Approximate values from a learned model for possibly hypothetical materials (not calculations):

Calculations on cubic MgIrO₂ in Fm3̄m, no. 225 with ML-r2SCAN+rVV10 yield a shear modulus G of 88 GPa.